ML-r2SCAN shifted to the HSE06 gap + SOC predicts that CuRbBr6 (P-1, No. 2) has a refractive index nc at 589 nm of 2.2. ML-r2SCAN gives In2Sc3 (R-3, No. 148) a tensile modulus of 94 GPa. ML-r2SCAN predicts that SnZnCa6 (P-6m2, No. 187) has a speed of sound (transverse waves) of 2.3 km s⁻¹. ML-r2SCAN+U gives Na2Sr2Al3Ni5O18 (P1) a lowest energy among non-FM spin configurations, referenced to FM of -1 meV per magnetic atom. ML-r2SCAN predicts that DyMg12Ga2Pb (P4/mmm) has an energy of the lowest plasmon mode of 12 eV. ML-r2SCAN gives V2SiNi6Au3 (Pmmm, No. 47) a mean atomic volume of 13 A^3/atom. ML-r2SCAN gives Ba5Pt2Ga2O5 (I4/mmm) a volumetric mass density of 7.7 g/cm3. ML-r2SCAN and r2SCAN+rVV10 predicts that Cd2Ga2Hg2Se3S4 (P1) has a highest polar longitudinal optical phonon frequency of 353 cm-1. ML-r2SCAN gives GaAg5Sr6 (Immm, No. 71) a reflectance at the dip minimum of 36 %. ML-r2SCAN+rVV10 shifted to the HSE06 gap predicts that BiScGa2S6 (P21/m) has a predicted absorption edge offset above Eg of 0.28 eV. ML-r2SCAN and r2SCAN+rVV10 predicts that Fr2CsSc2Cl9 (Cm) has a reflectance R (hν < Eg) of 0.07. ML-r2SCAN predicts that Ca2La2ZnW2O12 (R-3) (at 300 K) has a κ_lat (c axis) of 1.9 W/(m·K). ML-r2SCAN predicts that RbTlGeCl6 (P312) has a r2SCAN gap without SOC of 3.2 eV. ML-r2SCAN+U and HSE06 predicts that Mg14MnRhO16 (P4/mmm) has a position of the strongest infrared absorption band of 394 cm-1. ML-r2SCAN+rVV10 gives In4SrBaTe8 (P21, No. 4) a ⟨ωph⟩ of 97 cm-1. ML-r2SCAN+rVV10 gives amorphous Sb38S43Te19 (remark: a learned potential made the glass) a mean number of nearest neighbours of 3. ML-r2SCAN+rVV10 with HSE06 band edges predicts that a lead substitutional on bismuth in BiSb3Se3S3 (Fm-3m, No. 225) (Δμ at the growth limit of lowest defect ΔHf) (remark: further charges may be stable) has a ΔEf(q = 0) with the Fermi energy at the VBM of 0.5 eV. ML-r2SCAN gives C10H17 (P-1, No. 2) a frequency of the uppermost LO branch as q → 0 of 3307 cm-1. ML-r2SCAN gives Cr3Ge2 (R-3, No. 148) an ε1 at 633 nm of 6. ML-r2SCAN shifted to the HSE06 gap predicts that AlNaCaF6 (P-31c, No. 163) has a refractive index nc at 589 nm of 1.4. ML-r2SCAN+rVV10 predicts that Cu5H6N2O5 (P-1, No. 2) has an energy separation ΔE to the next valence band of 0.04 eV. ML-r2SCAN predicts that In3Mn2Pd2 (Cmmm, No. 65) has a predicted band gap in the presence of spin-orbit coupling of 0.0 eV. ML-r2SCAN gives Ga2Ir2MnHf2Mg (P-4m2, No. 115) a total magnetic moment per atom of 0.00 μB/atom. ML-r2SCAN+rVV10 gives TlNa2SbCl6 (R3, No. 146) a splitting between the lowest and second-lowest conduction bands of 0.1 eV. ML-r2SCAN+rVV10 predicts that Sn3Te2Se (Cmc21, No. 36) (for T = 300 K) has a κL at 100 nm grain size of 0.8 W/(m·K). ML-r2SCAN predicts that LaKSiSe4 (P21, No. 4) has a predicted minimum vertical gap between the valence and conduction bands of 2.7 eV. ML-r2SCAN gives AlZn2PN4 (I-4, No. 82) (for T = 300 K) a phonon thermal conductivity of 44 W/(m·K). ML-r2SCAN gives NiMg9Y2La6 (C2, No. 5) an imaginary dielectric function ε2 (interband only) at 0.75 eV of 57. ML-r2SCAN predicts that Pt2Sc6S (P21/c, No. 14) has a cohesive energy Ec including the spin-orbit interaction of 5.3 eV per atom. ML-r2SCAN gives Be3GaZr2 (R-3m, No. 166) a reflectance at 633 nm of 54 %. ML-r2SCAN+U gives copper(II) gallate (Imma, No. 74) a lowest energy among non-FM spin configurations, referenced to FM of -4 meV per magnetic atom. ML-r2SCAN predicts that CaSc7B7PPd23 (P-43m) has an imaginary dielectric function ε2 (interband only) at 1 eV of 34.